Q: What does ML-DFT (r2SCAN) give for Ca6N3H2Br (space group P-3m1)?
A: The E(VB) − E(VB−1) is 0.001 eV.

Task: estimate the ML-r2SCAN+rVV10 result for Rh2IrSe5 (space group Pnma).
Answer: theoretical density 8.87 g cm⁻³